Estimates for ideal, clean interfaces

Within ML-r2SCAN+rVV10, P6/mmm YSi2(10-10) on I4/mmm K2MgH4(001) (remark: this method failed a lab check: work of separation) is found to have a work of separation W_sep of 0.38 J/m².

Within ML-r2SCAN+rVV10, Fm-3m Ag(100)/Pnma SrRuO3(100) is found to have a work of separation W_sep of 1.3 J/m².

Within ML-r2SCAN+rVV10, Al2SiO5(001) (andalusite type) covered by Nb(110) (remark: this method failed a lab check: a work of adhesion's change between two substrates) is found to have a work of separation W_sep of 1.63 J/m².

Fm-3m RbI(110) on Pnma YFeO3(100) was studied in ML-r2SCAN+rVV10, where its work of separation W_sep equals 0.79 J/m².

Within ML-r2SCAN+rVV10, P-3m1 Ni2In3(01-11)/Pnma Ca2Si(100) (remark: this method failed a lab check: work of separation) is found to have a work of separation W_sep of 1.37 J/m².

Within ML-r2SCAN+rVV10, Pm-3m NdHg(110)/I4/mmm VNi3(101) is found to have a work of separation W_sep of 3.4 J/m².

Within ML-r2SCAN+rVV10, Pm-3m CoAl(110)/Fm-3m Pd(110) is found to have a work of separation W_sep of 4.32 J/m².

P6/mmm FeSn(10-10)/P-62m TaN(10-10) was studied in ML-r2SCAN+rVV10, where its work of separation W_sep equals 2.9 J/m².

P6/mmm TaB2(10-11)/P4/mmm NbRu(101) was studied in ML-r2SCAN+rVV10, where its work of separation W_sep equals 4.05 J/m².

Within ML-r2SCAN+rVV10, Fm-3m Pt(111) on I-42m Cu2ZnSiTe4(110) (remark: this method failed a lab check: work of separation) is found to have a work of separation W_sep of 1.49 J/m².

Im-3m Ta(110) on Imma NiFe2O4(100) [spinel (110)] was studied in ML-r2SCAN+rVV10 (remark: this method failed a lab check: work of separation), where its work of separation W_sep equals 3.28 J/m².

Within ML-r2SCAN+rVV10, P-421c Pd4S(100) on I4/mcm TiSb2(101) is found to have a work of separation W_sep of 3.1 J/m².

Within ML-r2SCAN+rVV10, Pa-3 PtAs2(100)/Fm-3m NaCl(100) is found to have a work of separation W_sep of 0.22 J/m².

Within ML-r2SCAN+rVV10, P4_2/nmc HfO2(101)/R-3m GeSb2Te4(0001) is found to have a work of separation W_sep of 0.38 J/m².

Pm-3m AuZn(100)/Pm-3m TaIr3(100) was studied in ML-r2SCAN+rVV10, where its work of separation W_sep equals 4.39 J/m².

P63/mmc CuScO2(10-10) on Fd-3m Si(111) was studied in ML-r2SCAN+rVV10, where its work of separation W_sep equals 1.74 J/m².

P4_2/mnm MoO2(101)/P6_3/mmc K3P(10-10) was studied in ML-r2SCAN+rVV10 (remark: this method failed a lab check: work of separation), where its work of separation W_sep equals 1.04 J/m².

I4/mmm In(110)/Pnma GeS(001) was studied in ML-r2SCAN+rVV10 (remark: this method failed a lab check: work of separation), where its work of separation W_sep equals 0.48 J/m².

P4_2/mnm CrO2(110)/Fmmm Cs2P3(001) was studied in ML-r2SCAN+rVV10 (remark: this method failed a lab check: work of separation), where its work of separation W_sep equals 0.98 J/m².

Within ML-r2SCAN+rVV10, P4/mcc TaTe4(110) on P63/mmc MoTe2(0001) (remark: this method failed a lab check: work of separation) is found to have a work of separation W_sep of 0.22 J/m².

Fm-3m Ag(110)/Fd-3m Lu2Ti2O7(110) was studied in ML-r2SCAN+rVV10 (remark: this method failed a lab check: work of separation), where its work of separation W_sep equals 0.69 J/m².

Within ML-r2SCAN+rVV10, Fd-3m LiGa(110)/Cmcm Ta3N5(001) (remark: this method failed a lab check: work of separation) is found to have a work of separation W_sep of 1.86 J/m².

Within ML-r2SCAN+rVV10, I4/mmm In(101)/R-3m CuFeO2(01-12) (remark: this method failed a lab check: work of separation) is found to have a work of separation W_sep of 0.81 J/m².

P6/mmm TiB2(10-11)/P6_3/mmc Ru2B3(10-11) was studied in ML-r2SCAN+rVV10, where its work of separation W_sep equals 5.06 J/m².

Within ML-r2SCAN+rVV10, R32 Ni3Se2(10-11)/Pm-3m ThRh3(111) is found to have a work of separation W_sep of 2.24 J/m².

I4_1/amd Sn(100)/P6/mmm YCo5(10-10) was studied in ML-r2SCAN+rVV10, where its work of separation W_sep equals 3.42 J/m².

Within ML-r2SCAN+rVV10, P6_3/mmc CuS(0001)/I4/mmm WSi2(110) is found to have a work of separation W_sep of 1.92 J/m².

Fm-3m CeO2(111)/Cmc2_1 Ag2GeS3(010) was studied in ML-r2SCAN+rVV10, where its work of separation W_sep equals 0.84 J/m².

Im-3m Na(110)/P4/nmm SnO(001) was studied in ML-r2SCAN+rVV10 (remark: this method failed a lab check: work of separation), where its work of separation W_sep equals 0.35 J/m².

Within ML-r2SCAN+rVV10, R32 Ni3Se2(10-11) on F-43m NiMnSb(100) is found to have a work of separation W_sep of 2.29 J/m².

Within ML-r2SCAN+rVV10, SiO2(100) (rutile structure) covered by Al(111) (remark: this method failed a lab check: a work of adhesion's change between two substrates) is found to have a work of separation W_sep of 0.33 J/m².

Within ML-r2SCAN+rVV10, I4/mmm HfH2(112) on Pmmn RuB2(001) is found to have a work of separation W_sep of 3.29 J/m².